Co6 Li1 Y12 (Im-3) by ML-r²SCAN → density 5.04 g/cc